Task: estimate the ML-DFT (r2SCAN) result for an AuAl₈(310) slab [I4/mmm].
Answer: γ_surf 0.98 J/m^2